Surrogate-model predictions

Pm-3m LaZn(100) on Fm-3m NbN(100)
functional: ML-predicted r2SCAN+rVV10
ideal work of separation (W$_{sep}$): 2 J m⁻²

NiSb(10$\bar{1}$0) [P6$_3$/mmc]/Ag$_2$F(10$\bar{1}$0) [P$\bar{3}$m1]
functional: ML-predicted r2SCAN+rVV10
ideal work of separation (W$_{sep}$): 1.2 J m⁻²